Values estimated by a neural network for possibly hypothetical materials (not first-principles results):

Calculations on Sr6GeO8 in P-4m2 with ML-HSE06 with spin-orbit coupling where it matters, over all directions yield an electron effective mass of 0.45 m_e. With ML-r2SCAN+U+rVV10, we obtain for Ca5CdCl12 in C2/m an electron effective mass of 0.80 m_e. With ML-r2SCAN+U, we obtain for Mn7O24PbSn7Zr in R3m an electron effective mass of 0.38 m_e. With ML-r2SCAN, we obtain for ordered BeSe0.5S0.5 in P21/c an electron effective mass of 0.45 m_e. With ML-r2SCAN, we obtain for SrMnScS3 in Aea2 an electron effective mass of 0.92 m_e. With ML-r2SCAN, we obtain for Hf2Na6O7 in P-1 an electron effective mass of 0.49 m_e. With ML-r2SCAN+rVV10, we obtain for Cl19Li3PrTeV3 in P21/c an electron effective mass of 13.0 m_e. With ML-r2SCAN, we obtain for PdSbY in F-43m an electron effective mass of 0.61 m_e. Calculations on MgO2Sr in P3121 with ML-r2SCAN yield an electron effective mass of 0.43 m_e. With ML-r2SCAN+rVV10, we obtain for Cu2ZnGeTe2S2 in P-1 an electron effective mass of 0.264 m_e. Calculations on IIrO6Pb in P312 with ML-r2SCAN yield an electron effective mass of 1.88 m_e. With ML-r2SCAN+rVV10, we obtain for CuSSe2SnY in Cmcm an electron effective mass of 0.57 m_e. With ML-r2SCAN, we obtain for Mn2O6Sr3 in I4/mmm an electron effective mass of 1.08 m_e. Calculations on ordered CsBr0.2I0.8 in P4/m with ML-r2SCAN+rVV10 yield an electron effective mass of 0.38 m_e. With ML-r2SCAN+rVV10, we obtain for AgGaP2S6 in Pbca an electron effective mass of 0.95 m_e. Calculations on Br6Ca2GaNa in R3 with ML-r2SCAN+rVV10 yield an electron effective mass of 1.20 m_e.